Estimated by a model fitted to DFT

## Co$_{2}$MnAl(100) on top of Au$_{2}$O$_{3}$(110)
ML-r²SCAN+rVV10 results
remark: this method failed a lab check: work of separation
work per unit area to separate the interface into two free surfaces: 5.06 J/m2